Surrogate-model predictions

{"compound": "film of SnS(100) on RbCaF3(110)", "method": "ML-r²SCAN+rVV10", "work of separation [J/m^2]": 0.37}
{"compound": "film of MgBe2N2(0001) on AuI(001)", "method": "ML-r²SCAN+rVV10", "work of separation [J/m^2]": 0.25}
{"compound": "Co(0001) coating on Li3PO4(010) (lithiophosphate type)", "method": "ML-r²SCAN+rVV10", "remark": "this method failed a lab check: a work of adhesion's change between two substrates", "work of separation [J/m^2]": 0.69}
{"compound": "film of TaIr3(111) on WSe2(0001)", "method": "ML-r²SCAN+rVV10", "remark": "this method failed a lab check: work of separation", "work of separation [J/m^2]": 1.37}